Neural-network predictions for real and hypothetical materials

Calculations on Pt2Ag in Pnma, orthorhombic with ML-r2SCAN, quasi-harmonic to first order yield a direction-averaged linear expansion coefficient αL(300 K) computed with the r2SCAN functional of 11.8 ×10⁻⁶ K⁻¹.